According to ML-r²SCAN, Ca5Pt2O9 (P321) (temperature: 300 K) has a percentage of lattice thermal conductivity from wave-like tunnelling of 23.2.